# ML estimates (not calculations)

ML-HSE06 run on Mg6Mn2Si3Ni15Ru6 (Pbam) finished: estimated energy band gap = 0.00 eV
ML-DD-RSH-CAM run on BaSbO2Cl (Cmcm), Se atom occupying a Sb lattice site (Se_Sb) (remark: further charges may be stable) finished: E(0/+) - E_VBM = 2.74 eV
ML-r2SCAN+rVV10 run on bilayer CoTe (remark: this method failed a lab check) finished: separation energy per unit area = 0.368 J/m2
ML-r2SCAN+rVV10 run on hexagonal MoP (10-10)/cubic CdSe (110) junction (remark: this method failed a lab check) finished: work of separation per unit area = 0.58 J/m2
ML-r²SCAN run on Sr2CaWO6 (P21/c), at 300 K finished: isotope-pure lattice thermal conductivity (LTC) = 2.68 W m-1 K-1
ML-r2SCAN+rVV10 run on Rb2Ba3I8 (C2/m) finished: hole mass = 6.1 m_0
ML-r2SCAN+rVV10 run on Rb2Sc2MnP2S10 (Immm) finished: hole mass = 7.8 m_0
ML-r²SCAN run on fcc Cu, dilute Au solute finished: solution energy E_sol (elemental solute reference) = 0.11 eV